These calculated values have been blurred a little, so none is exact

| Compound | Symmetry | System | Method | Remark | Transition level above valence band (-6/-8) [eV] |
|---|---|---|---|---|---|
| HfO2 | Pca21 | Al on Hf's site next to Ta on Hf's site | approximate DFT-HSE06 | some electrons of Al_Hf–Ta_Hf(-6) may be the host's own; Al_Hf–Ta_Hf(-6) may not be converged; some electrons of Al_Hf–Ta_Hf(-8) may be the host's own; Al_Hf–Ta_Hf(-8) may not be converged | 5.71 |